Estimates, from a fitted model

# ML-estimated volume per atom [Å³]; ML-estimated microhardness [GPa]; ML-estimated total thermal conductivity [W/(m K)]; ML-estimated formation enthalpy [eV/atom]
NiRh3 [I4/mmm, #139]: 13.17 1.32 91 0.00
Zn2HgS5 [Pnma]: 21.1 2.40 1.22 -0.53
Ca10Co2O20SiTa2: 12.74 6.9 1.67 -3.09
Ba6Cd3O28Re3Ru4: 14.32 6.4 1.52 -2.06
B14As11Pt8: 13.35 10.4 21.2 -0.11
Ga0.08Al1.92S3: 17.84 4.69 2.45 -1.33
BaLaNaS3: 27.2 2.06 1.39 -2.18
K2SnCa3F12: 14.90 1.49 1.89 -3.58